These calculated values have been blurred a little, so none is exact

| Crystal | Symmetry | System | Theory | Result |
|---|---|---|---|---|
| cubic GaAs | - | nearest-neighbor pair of a H interstitial and In in place of one Ga atom | approximate HSE06 | binding energy (positive if they attract) (In_Ga(0) + H_i(+1) → In_Ga–H_i(+1)) 0.1 eV |
| 2H-WSe2 | - | Cl_Se-V_W complex | approximate HSE06 | binding energy of the complex formed via Cl_Se(+1) + v_W(-1) → Cl_Se–v_W(0) 1.55 eV |
| cubic Sc2O3 | Ia-3 | vacancy of O next to a vacancy of Sc | approximate HSE06 | stabilization energy of the pair in v_O(+2) + v_Sc(-3) → v_O–v_Sc(-1) 2.18 eV |
| alpha-GaN | - | H interstitial beside Mn at a Ga site | approximate HSE06 | binding energy at E_F = mid-gap 1.03 eV |